Machine-learning estimates, not calculations

[ML-predicted r2SCAN+rVV10] orthorhombic Pb3O4(110)/cubic Ge(111) interface: work of separation = 1.1 J/m²
[ML-predicted r2SCAN+rVV10] D03 Fe3Si(111)/tetragonal NbP(001) interface: work of separation = 4.7 J/m²